Na2AgCdF8 (space group Pmmm) by ML-r2SCAN -> E_form -2.06 eV per atom